Task: estimate the ML-r2SCAN+rVV10 result for GaInTe (space group No. 109).
Answer: bulk modulus B_0 38.8 GPa